Properties predicted by machine learning for known or invented materials (not calculations):

| Crystal | Symmetry | Theory | Optical absorption per unit volume of a small spherical particle in water between 700 and 1350 nm [μm²/μm³] |
|---|---|---|---|
| Hf₂N | P3̄m1 | ML-r2SCAN meta-GGA | 7.28 |